Crystal; Symmetry; Case; Method; Result
Sr4Mo4O11; C2/m; (110) surface; ML-RPBE; Ead of Cl using RPBE -2.23 eV
Li4Cd2SiGeTe8; #2; (2-11)-oriented surface; an ML model of the study of adsorption in HSE06 (starting from r²SCAN's structures); energy of adsorption of CO from the Heyd–Scuseria–Ernzerhof (HSE06) functional -0.33 eV
Y8Cd3Ga19O26; P-4m2; (100) surface; ML-RPBE; adsorption energy of CO calculated with the RPBE functional -0.49 eV
intermetallic Ir6CaBi; #200; (100)-oriented surface; ML-RPBE; Ead of Cl using RPBE -1.41 eV
titanium zirconium carbide Ti2ZrC3; #164; (10-12)-oriented surface; ML-r²SCAN; F adsorption energy (r2SCAN) -0.70 eV
B17Te15; Pm-3m; (100) surface; ML-RPBE; adsorption energy of OH calculated with the RPBE functional -0.10 eV
Pt3Cu2Hg2Cd4; Cmmm; (010) surface; ML-r²SCAN; O adsorption energy (r2SCAN) 2.35 eV
molybdenum tin selenide MoSnSe; #129; (001)-oriented surface; ML-RPBE; Ead of H using RPBE 0.44 eV
cobalt tin silicide CoSnSi2; #164; (01-11)-oriented surface; ML-r²SCAN; O adsorption energy (r2SCAN) -0.72 eV
Li3UNiB3MoO12; #2; (010)-oriented surface; ML-RPBE; Ead of H using RPBE -0.10 eV
intermetallic Co7Ru2IrGa8; #123; (100)-oriented surface; ML-RPBE; Ead of N using RPBE -0.38 eV
Ir3Te2Se6; #148; (10-11)-oriented surface; an ML model of the study of adsorption in HSE06 (starting from r²SCAN's structures); E_ads(F) from HSE06 0.18 eV
ZnCu6Si5Ir3I2; #51; (113)-oriented surface; an ML model of the study of adsorption in HSE06+D4 (starting from r²SCAN's structures); HSE06-D4 adsorption energy of CO -1.53 eV
intermetallic Mn7Fe; #225; (110)-oriented surface; ML-r²SCAN; Cl adsorption energy (r2SCAN) -1.96 eV
TiV3; P4/nmm; (001) surface; an ML model of the study of adsorption in HSE06 (starting from r²SCAN's structures); E_ads(H) from HSE06 -0.89 eV
TcPtGa; P63/mmc; (0001) surface; ML-r²SCAN; energy of adsorption of CH3 (r²SCAN meta-GGA) 0.60 eV